Surrogate-model predictions

1. HfO2 in Pca21, Ba on Hf's site next to Br on O's site: estimated HSE06 pairing energy (Ba_Hf⁰ + Br_O⁺³ → (Ba_Hf–Br_O)⁺³, energy released on pairing) 1.26 eV
2. zinc-blende InP in F-43m, Si on P's site next to Zn on In's site: ML-HSE06 pairing energy (Si_P⁻¹ + Zn_In⁻¹ + 2 h⁺ → (Si_P–Zn_In)⁰, energy released on pairing) 0.26 eV
3. beta-Si3N4, Li_i-La_Si pair: ML-predicted HSE06 pairing energy (La_Si⁻¹ + Li_i⁻¹ → (La_Si–Li_i)⁻², energy released on pairing) 0.17 eV
4. 3C-SiC in No. 216, Cl_C-Be_Si pair: surrogate HSE06 pairing energy (Be_Si⁻² + Cl_C⁺³ → (Be_Si–Cl_C)⁺¹, energy released on pairing) 4.41 eV
5. m-ZrO2, W_Zr-Ta_Zr pair: surrogate HSE06 pairing energy (Ta_Zr⁺¹ + W_Zr⁺² → (Ta_Zr–W_Zr)⁺³, energy released on pairing) -0.18 eV
6. alpha-Al2O3 in R-3c, F on O's site next to Sn on Al's site: ML-HSE06 pairing energy (F_O⁺¹ + Sn_Al⁺¹ → (F_O–Sn_Al)⁺², energy released on pairing) -0.59 eV
7. GaAs, Na_i-B_Ga pair: estimated HSE06 pairing energy (B_Ga⁰ + Na_i⁺¹ → (B_Ga–Na_i)⁺¹, energy released on pairing) -0.09 eV
8. GaN, Na_Ga-Ge_Ga pair: estimated HSE06 pairing energy (neutral defects, energy released on pairing) 3.3 eV
9. Si, Cr_i-Cr_i pair: surrogate HSE06 pairing energy (E_F at the VBM, energy released on pairing) 0.21 eV
10. monoclinic Ga2O3, Y_Ga-Al_Ga pair: ML-estimated HSE06 pairing energy (neutral defects, energy released on pairing) 0.04 eV
11. hexagonal La2O3 in No. 164, Li_La-Be_La pair: surrogate HSE06 pairing energy (Be_La⁻¹ + Li_La⁻² → (Be_La–Li_La)⁻³, energy released on pairing) 0.03 eV
12. Ge, Cl_i-As_Ge pair: ML-HSE06 pairing energy (As_Ge⁺¹ + Cl_i⁰ → (As_Ge–Cl_i)⁺¹, energy released on pairing) 0.2 eV